Properties predicted by machine learning for known or invented materials (not simulated directly):

[ML-r2SCAN+U] Tl2CoF4 [I4/mmm], temp. 300 K: lattice thermal conductivity along the c axis = 1.05 W/(m K)
[ML-r2SCAN+U] K2Np2O7 [C2/c]: separation of the two highest valence bands in the VBM spin channel = 0.079 eV